Estimated by a model fitted to DFT

Task: estimate the ML-predicted r²SCAN result for B migration by the interstitial mechanism in Si2N2O (Cmc21) (orthorhombic, charge +1).
Answer: migration barrier 1.64 eV

Task: estimate the estimated r²SCAN result for migration of the Cd_{Al}–V_{Al} pair in aluminum oxide Al₂O₃ (C2/m) (θ-phase, charge state -3).
Answer: migration barrier 2.47 eV

Task: estimate the ML-estimated HSE result for migration of the Si_{O}–V_{O} pair in yttrium oxide Y₂O₃ (Ia3̄) (bixbyite, charge state -2).
Answer: migration barrier 3.16 eV

Task: estimate the estimated HSE result for migration of the fluorine interstitial in scandium oxide Sc₂O₃ (Ia3̄) (bixbyite, charge state +1).
Answer: migration barrier 2.68 eV

Task: estimate the surrogate r²SCAN result for migration of the B_{Ti}–V_{Ti} pair in titanium silicide TiSi₂ (Fddd) (C54).
Answer: migration barrier 3.29 eV

Q: What does ML-estimated r²SCAN give for Cu migration by the vacancy mechanism in SnO2 (P42/mnm) (rutile, on Sn's site, paired with a vacancy of Sn, charge -6)?
A: The migration barrier is 1.89 eV.

Task: estimate the estimated r²SCAN result for migration of the silicon interstitial in zirconium oxide ZrO₂ (P2₁/c) (monoclinic, charge state 0).
Answer: migration barrier 2.27 eV

Task: estimate the estimated r²SCAN result for migration of the vanadium interstitial in indium gallium zinc oxide InGaZnO₄ (P2/m) (ordered crystalline, charge state +2).
Answer: migration barrier 1.09 eV

Q: What does ML-estimated r²SCAN give for Cu migration by the vacancy mechanism in SiC (P63mc) (4H, on C's site, paired with a vacancy of C, charge +1)?
A: The migration barrier is 4.14 eV.

Q: What does ML-estimated HSE give for migration of the titanium interstitial in zinc telluride ZnTe (F4̄3m) (zinc-blende, charge state 0)?
A: The migration barrier is 1.17 eV.

Task: estimate the ML-predicted r²SCAN result for migration of the As_{Ta}–V_{Ta} pair in tantalum nitride TaN (P6̄m2) (WC-type).
Answer: migration barrier 3.07 eV

Task: estimate the surrogate r²SCAN result for Ta migration by the interstitial mechanism in ZnSe (F-43m) (zinc-blende, charge +2).
Answer: migration barrier 1.27 eV

Task: estimate the ML-r²SCAN result for migration of the tantalum interstitial in titanium oxide TiO₂ (I4₁/amd) (anatase, charge state +5).
Answer: migration barrier 2.31 eV

Q: What does estimated r²SCAN give for C migration by the interstitial mechanism in Ga2O3 (C2/m) (β-phase, charge +2)?
A: The migration barrier is 1.32 eV.

Task: estimate the ML-estimated r²SCAN result for B migration by the vacancy mechanism in Si (Fd-3m) (diamond-cubic, on Si's site, paired with a vacancy of Si, charge -2).
Answer: migration barrier 2.16 eV

Q: What does surrogate HSE give for migration of the Cd_{Ga}–V_{Ga} pair in gallium antimonide GaSb (F4̄3m) (zinc-blende, charge state 0)?
A: The migration barrier is 1.78 eV.

Q: What does ML-r²SCAN give for migration of the Zr_{Y}–V_{Y} pair in YOF (R3̄m) (rhombohedral, charge state -2)?
A: The migration barrier is 3.3 eV.

Q: What does surrogate r²SCAN give for migration of the platinum interstitial in cadmium telluride CdTe (F4̄3m) (zinc-blende, charge state +1)?
A: The migration barrier is 0.5 eV.

Task: estimate the ML-estimated HSE result for In migration by the interstitial mechanism in CaF2 (Fm-3m) (fluorite-type, charge +1).
Answer: migration barrier 1.13 eV

Task: estimate the estimated r²SCAN result for migration of the Ni_{Ge}–V_{Ge} pair in Ge (Fd3̄m) (diamond-cubic, charge state -2).
Answer: migration barrier 1.1 eV

Task: estimate the ML-estimated HSE result for migration of the phosphorus interstitial in aluminum arsenide AlAs (F4̄3m) (zinc-blende, charge state -1).
Answer: migration barrier 0.98 eV

Task: estimate the ML-estimated r²SCAN result for migration of the cadmium interstitial in magnesium oxide MgO (Fm3̄m) (rock-salt, charge state 0).
Answer: migration barrier 0.83 eV

Task: estimate the estimated r²SCAN result for Ge migration by the interstitial mechanism in Y3Al5O12 (Ia-3d) (garnet, charge 0).
Answer: migration barrier 0.66 eV

Task: estimate the ML-estimated r²SCAN result for migration of the nitrogen interstitial in lanthanum aluminum oxide LaAlO₃ (R3̄c) (rhombohedral, charge state +3).
Answer: migration barrier 1.02 eV

Q: What does surrogate r²SCAN give for C migration by the vacancy mechanism in GeO2 (P3121) (α-quartz, on O's site, paired with a vacancy of O, charge 0)?
A: The migration barrier is 3.1 eV.

Q: What does surrogate r²SCAN give for Mn migration by the interstitial mechanism in GaN (P63mc) (wurtzite, charge +3)?
A: The migration barrier is 1.28 eV.

Q: What does ML-r²SCAN give for migration of the cobalt interstitial in indium oxide In₂O₃ (Ia3̄) (bixbyite, charge state +1)?
A: The migration barrier is 0.87 eV.

Task: estimate the surrogate r²SCAN result for migration of the Ta_{Pt}–V_{Pt} pair in Pt (Fm3̄m) (fcc).
Answer: migration barrier 1.49 eV

Q: What does ML-estimated r²SCAN give for migration of the gallium interstitial in Si₃N₄ (P6₃/m) (β-phase, charge state 0)?
A: The migration barrier is 0.24 eV.

Task: estimate the surrogate r²SCAN result for migration of the magnesium interstitial in ordered Si₀.₅Ge₀.₅ (F4̄3m) (ordered zinc-blende, charge state 0).
Answer: migration barrier 1.32 eV

Q: What does ML-predicted r²SCAN give for migration of the hafnium interstitial in beryllium oxide BeO (P6₃mc) (wurtzite, charge state +4)?
A: The migration barrier is 2.8 eV.

Task: estimate the ML-estimated r²SCAN result for migration of the hafnium interstitial in yttrium fluoride YF₃ (Pnma) (orthorhombic, charge state +4).
Answer: migration barrier 2.27 eV